Estimates, from a fitted model

# ML-estimated bulk modulus [GPa]; ML-estimated formation enthalpy [eV/atom]
TaNiAs is 190 -0.50
Ge2H12Pb3S2O15 is 37 -1.25
cubic Ru0.9Co0.1S1.97 (Pa-3, No. 205) is 180 -0.67
NdMnAsO0.85F0.15 is 75 -2.06
PbFeO2Br is 50 -1.36
Zr0.4Nb0.6C0.87 is 240 -0.89
cubic MgP12Ru4 (Im-3, No. 204) is 170 -0.57
Rb1.9K0.1Sn2O5 is 74 -1.92
YbCo5 is 130 -0.11
Sb3N is 50 0.16
Hf3SiC2 is 200 -0.99
MgGa6S10 is 50 -1.06
AlRu2C is 250 -0.32
Zn36Al5Ni8 is 100 -0.22
Ni3Mo3N is 310 -0.22
MnGa2 is 79 -0.19
Mg2Gd3Nb3O14 is 150 -3.33
NiPb is 100 -0.04
V0.64Nb0.36P0.83 is 180 -0.91
LiYbS2 is 61 -2.03
Eu2Mg4N6C is 110 -1.03
BaO6 is 24 -0.81
SrMg(CO3)2 is 80 -2.43
As2Cr is 120 -0.22
YOSi is 110 -2.41
Mn3P7 is 140 -0.43
EuGa3Pt is 80 -0.78
rhombohedral K2MgTi2O6 (R-3m, No. 166) is 90 -2.97
hexagonal Ir(IO3)3 (P6_3, No. 173) is 35 -0.37
Co5B4 is 270 -0.30
Sr0.7Te1.3 is 36 -1.33
Ti5SiC2 is 170 -0.87